ML estimates (not simulated directly).

ML-r²SCAN+U run on MnScTiO5 [P21/c] finished: density = 4.06 g/cm³
ML-HSE06 hybrid DFT run on triclinic BaSrCa2Ti2Ge2O12 [P1, no. 1] finished: density = 5.19 g/cm³
ML-r2SCAN meta-GGA run on tetragonal CaYIn6 [P4/mmm, no. 123] finished: density = 6.79 g/cm³
ML-r2SCAN meta-GGA run on ScNb3N6 [C2] finished: density = 5.56 g/cm³